Surrogate-model predictions

| Crystal | Functional | Remark | Ideal work of separation (W_sep) [J m⁻²] |
|---|---|---|---|
| LiC (011)/PbS (110) | estimated r²SCAN+rVV10 | - | 0.5 |
| ZrSi2 (001)/Er2O2Se (0001) | estimated r²SCAN+rVV10 | this method failed a lab check: work of separation | 1.45 |